Output of a DFT surrogate for known or invented materials.

* P63/mmc AlTi4N3(0001) on C2/c ZrMo2O8(20-1): ML-r²SCAN+rVV10 (remark: this method failed a lab check) work of interfacial separation 4.6 J/m2
* R-3c Al2O3(0001) on I41/amd BaCu2O2(001): ML-r²SCAN+rVV10 (remark: this method failed a lab check) work of interfacial separation 2.1 J/m2
* calcium fluoride (110) on top of scandium vanadate (110): ML-r²SCAN+rVV10 (remark: this method failed a lab check) work of interfacial separation 0.8 J/m2
* lanthanum monotelluride (100) on top of potassium phosphide (0001): ML-r²SCAN+rVV10 (remark: this method failed a lab check) work of interfacial separation 0.4 J/m2
* scandium nitride (100) on top of arsenic pentoxide (100): ML-r²SCAN+rVV10 (remark: this method failed a lab check) work of interfacial separation 1.6 J/m2
* magnesium iodide (0001) on top of cesium chloride (100): ML-r²SCAN+rVV10 (remark: this method failed a lab check) work of interfacial separation 0.2 J/m2
* magnesium sulfide (100) on top of In6WO12(0001): ML-r²SCAN+rVV10 (remark: this method failed a lab check) work of interfacial separation 1.0 J/m2
* Bi2Te2Se(0001) on top of Sr3Ti2O7(001): ML-r²SCAN+rVV10 (remark: this method failed a lab check) work of interfacial separation 0.3 J/m2